Crystal & Symmetry & System & Theory & Work function Φ [eV] \\
\hline
Ti-Cr-Fe compound Ti$_{5}$CrFe$_{4}$ & P4/mmm & (113) face & ML-r²SCAN+rVV10 & 4.0 \\